{"formula": "Te46S19Ge18Sn17 glass", "xc": "ML-r²SCAN+rVV10", "remark": "a learned potential made the glass", "E [GPa]": 23}
{"formula": "non-crystalline Fe52B34Ta14", "xc": "ML-r²SCAN", "remark": "a learned potential made the glass; the modulus is about 15% above a fully relaxed glass's", "E [GPa]": 212}
{"formula": "non-crystalline Fe52Co33Zr11Ta4", "xc": "ML-r²SCAN", "remark": "a learned potential made the glass; the modulus is about 15% above a fully relaxed glass's", "E [GPa]": 140}
{"formula": "amorphous Sc14Te66As20", "xc": "ML-r²SCAN+rVV10", "remark": "a learned potential made the glass", "E [GPa]": 23}
{"formula": "amorphous As32Sb21Se47", "xc": "ML-r²SCAN+rVV10", "remark": "a learned potential made the glass", "E [GPa]": 18}
{"formula": "Te46Sb24S18Ge12 glass", "xc": "ML-r²SCAN+rVV10", "remark": "a learned potential made the glass", "E [GPa]": 20}
{"formula": "SrO-TiO2-La2O3 glass (molar ratio 59.9:27.1:13)", "xc": "ML-r²SCAN+rVV10", "remark": "a learned potential made the glass", "E [GPa]": 64}
{"formula": "Se54Te17As15P14 glass", "xc": "ML-r²SCAN+rVV10", "remark": "a learned potential made the glass", "E [GPa]": 16}
{"formula": "Ge0.45Ti0.39La0.16O0.92N0.67 glass", "xc": "ML-r²SCAN+rVV10", "remark": "a learned potential made the glass", "E [GPa]": 110}
{"formula": "Si0.76Al0.24O0.94N0.63 glass", "xc": "ML-r²SCAN+rVV10", "remark": "a learned potential made the glass", "E [GPa]": 152}
{"formula": "Fe45Si30P25 glass", "xc": "ML-r²SCAN", "remark": "a learned potential made the glass; the modulus is about 15% above a fully relaxed glass's", "E [GPa]": 174}
{"formula": "amorphous Sn46Al36Si18 oxide", "xc": "ML-r²SCAN+rVV10", "remark": "a learned potential made the glass", "E [GPa]": 125}
{"formula": "amorphous B58Nb34Zr8 oxide", "xc": "ML-r²SCAN+rVV10", "remark": "a learned potential made the glass", "E [GPa]": 54}
{"formula": "B2O3 glass", "xc": "ML-r²SCAN+rVV10", "remark": "a learned potential made the glass", "E [GPa]": 35}
{"formula": "SnO2-ZnO-In2O3 glass (35.2 mol% ZnO and 13.6 mol% In2O3, balance SnO2)", "xc": "ML-r²SCAN+rVV10", "remark": "a learned potential made the glass", "E [GPa]": 115}
{"formula": "P2O5-TiO2 glass (molar ratio 80.2:19.8)", "xc": "ML-r²SCAN+rVV10", "remark": "a learned potential made the glass", "E [GPa]": 59}
{"formula": "Nb2O5-La2O3-HfO2 glass (molar ratio 27.7:26.2:46.2)", "xc": "ML-r²SCAN+rVV10", "remark": "a learned potential made the glass", "E [GPa]": 93}
{"formula": "amorphous As53S47", "xc": "ML-r²SCAN+rVV10", "remark": "a learned potential made the glass", "E [GPa]": 16}
{"formula": "amorphous Y46Hf36Al18 oxide", "xc": "ML-r²SCAN+rVV10", "remark": "a learned potential made the glass", "E [GPa]": 130}
{"formula": "non-crystalline Ni47Au41B12", "xc": "ML-r²SCAN", "remark": "a learned potential made the glass; the modulus is about 15% above a fully relaxed glass's", "E [GPa]": 79}
{"formula": "Y0.52Al0.36Hf0.12O1.19N0.24 glass", "xc": "ML-r²SCAN+rVV10", "remark": "a learned potential made the glass", "E [GPa]": 125}
{"formula": "As62Te20Sb12P6 glass", "xc": "ML-r²SCAN+rVV10", "remark": "a learned potential made the glass", "E [GPa]": 27}
{"formula": "Ga56Te44 glass", "xc": "ML-r²SCAN+rVV10", "remark": "a learned potential made the glass", "E [GPa]": 44}
{"formula": "B71N20Hf9 glass (mass density 2.698 g cm⁻³)", "xc": "ML-r²SCAN+rVV10", "remark": "a learned potential made the glass", "E [GPa]": 375}